At the ML-r²SCAN+U shifted to the HSE06 gap level, Mg3Eu2Si4O14 (C2/c) shows a predicted absorption edge offset above Eg of 0.01 eV. At the ML-r²SCAN level, CaYMg6 (P4/mmm) shows a longitudinal elastic wave velocity (vl) of 5.3 km s⁻¹. According to ML-r²SCAN+rVV10, TlGa3Se4 (P6_3mc) has a C33 of 35 GPa. According to ML-r²SCAN+rVV10, CaB2GeBi2 (Pmc2_1) has a largest principal plasma frequency of 4.3 eV.